Estimated by a model fitted to DFT

[ML-predicted HSE06] monoclinic HfO2 (P21/c), Ba_Hf-V_Hf pair: binding energy for all-neutral constituents = 2.66 eV
[estimated HSE06] BN (F-43m), Ta_B-V_N complex: binding energy at E_F = the valence band's top = -0.76 eV
[ML-predicted HSE06] C-type Y2O3, Cl on O's site next to Na on Y's site: neutral complex dissociation energy = 5.5 eV
[ML-predicted HSE06] cubic In2O3, C substituting for O paired with a Na_In substitution (remark: shallow levels aren't counted): transition level below conduction band (+4/+2) = 0.75 eV